Estimates for ideal, clean interfaces

[surrogate r2SCAN+rVV10] MnPd(101) [P4/mmm] on a calcium tungstate (101) [I4₁/a] substrate (remark: this method failed a lab check: work of separation): work of interfacial separation = 0.88 J m-2
[surrogate r2SCAN+rVV10] tin(100) bonded to C40-type tantalum disilicide (0001) (remark: this method has passed no lab check, and failed one on pairs that react): work of separation (WoS) = 1.84 J m-2
[surrogate r2SCAN+rVV10] Co(0001) on RuB2(110) (ruthenium diboride structure) (remark: this method has passed no lab check, and failed one on pairs that react): work of separation (WoS) = 4.06 J m-2
[surrogate r2SCAN+rVV10] Pnma Ni2Si(100) on P21/m Zn3Mo2O9(101) (remark: this method failed a lab check: work of separation): work of interfacial separation = 1.41 J m-2
[surrogate r2SCAN+rVV10] cobalt(100) [Fm-3m] on a CuAl(001) [C2/m] substrate: work of interfacial separation = 3.49 J m-2
[surrogate r2SCAN+rVV10] trivanadium silicide (100) [Pm-3n] on a magnesium germanide (110) [Fm-3m] substrate (remark: this method failed a lab check: work of separation): work of interfacial separation = 2.22 J m-2
[surrogate r2SCAN+rVV10] Fm-3m Ir(100) on R-3m Pt3Te4(0001): work of interfacial separation = 2.52 J m-2
[surrogate r2SCAN+rVV10] Pt₃Si(110) [C2/m] on a PaAs₂(001) [P4/nmm] substrate: work of interfacial separation = 2.4 J m-2
[surrogate r2SCAN+rVV10] silicon(111) [Fd-3m] on a Cs₂HgO₂(101) [I4/mmm] substrate: work of interfacial separation = 0.38 J m-2
[surrogate r2SCAN+rVV10] yttrium nitride (100) [Fm-3m] on a calcium telluride (100) [Fm-3m] substrate: work of interfacial separation = 0.49 J m-2
[surrogate r2SCAN+rVV10] Ta₂Ni(110) [I4/mcm] on a cadmium sulfide (111)A [F-43m] substrate (remark: this method failed a lab check: work of separation): work of interfacial separation = 2.92 J m-2
[surrogate r2SCAN+rVV10] Ti₂AlC(0001) [P6₃/mmc] on a cesium lead chloride (110) [Pm-3m] substrate (remark: this method failed a lab check: work of separation): work of interfacial separation = 1.89 J m-2
[surrogate r2SCAN+rVV10] Cmcm LaRh(010) on I4mm Pb2ZrTiO6(110) [perovskite (100)] (remark: this method failed a lab check: work of separation): work of interfacial separation = 2.58 J m-2
[surrogate r2SCAN+rVV10] VRh₃(110) [Pm-3m] on a copper(111) [Fm-3m] substrate: work of interfacial separation = 3.57 J m-2
[surrogate r2SCAN+rVV10] beryllium oxide (10-10) [P6₃mc] on a lanthanum copper oxyselenide (100) [P4/nmm] substrate: work of interfacial separation = 1.04 J m-2
[surrogate r2SCAN+rVV10] NiAl(110) on WSi2(110) (molybdenum disilicide structure) (remark: this method has passed no lab check, and failed one on pairs that react): work of separation (WoS) = 3.42 J m-2
[surrogate r2SCAN+rVV10] Zr₅Te₆(11-20) [P-3m1] on a TmAu(100) [Pm-3m] substrate: work of interfacial separation = 2.06 J m-2
[surrogate r2SCAN+rVV10] cobalt disilicide (110) [Fm-3m] on a Nb₃B₄(001) [Immm] substrate: work of interfacial separation = 4.14 J m-2
[surrogate r2SCAN+rVV10] tantalum trisulfide (10-1) [P2₁/m] on a nickel(110) [Fm-3m] substrate: work of interfacial separation = 2.09 J m-2
[surrogate r2SCAN+rVV10] strontium(111) bonded to N-terminated δ-MoN-type molybdenum mononitride (11−20) (remark: this method has passed no lab check, and failed one on pairs that react): work of separation (WoS) = 2.3 J m-2
[surrogate r2SCAN+rVV10] Nb₃Se₄(10-10) [P6₃/m] on a trinickel silicide (100) [Pm-3m] substrate: work of interfacial separation = 2.16 J m-2
[surrogate r2SCAN+rVV10] copper(110) [Fm-3m] on a barium germanate (001) [P2₁2₁2₁] substrate (remark: this method failed a lab check: work of separation): work of interfacial separation = 0.85 J m-2
[surrogate r2SCAN+rVV10] Ti₃O(10-10) [P-31c] on an IrGe₄(0001) [P3₁21] substrate: work of interfacial separation = 3.45 J m-2
[surrogate r2SCAN+rVV10] P6422 TaSi2(10-11) on Pm-3m MgAg(110): work of interfacial separation = 2.26 J m-2